These calculated values have been blurred a little, so none is exact.

Entry for the Re3Ir/a-ZrO2 interface (remark: a learned potential made the glass): approximate DFT (r2SCAN) work per unit area to separate the interface without relaxation = about 2.97 J/m2.
The short answer is that the approximate r2SCAN+rVV10 energy per unit area to separate the interface into unrelaxed slabs for the NbS2/monolayer PdSe2 junction is about 0.22 J/m2.
The predicted energy per unit area to separate the interface into unrelaxed slabs for the WSi2(110)/monolayer GaS junction, using approximate r2SCAN+rVV10, is 0.8 J/m2.
The approximate DFT (r2SCAN) data give the work per unit area to separate the interface without relaxation for the crystalline NbN/a-HfO2 interface, interfacial oxygen 7 nm⁻² (remark: a learned potential made the glass) as 3.59 J/m2.
For the OsTi/a-HfO2 interface (remark: a learned potential made the glass), the work per unit area to separate the interface without relaxation expected from approximate DFT (r2SCAN) is 3.36 J/m2.
Applied to the Ba3In/a-HfO2 interface (remark: a learned potential made the glass), approximate DFT (r2SCAN) gives the work per unit area to separate the interface without relaxation as about 2.5 J/m2.
[approximate DFT (r2SCAN)] The work per unit area to separate the interface without relaxation for the Co3Lu/a-HfO2 interface (remark: a learned potential made the glass) is about 3.09 J/m2.
As for crystalline Ta3Os on amorphous Al2O3 with 7 O/nm² between them (remark: a learned potential made the glass), the work per unit area to separate the interface without relaxation with approximate DFT (r2SCAN) comes out at 1.4 J/m2.
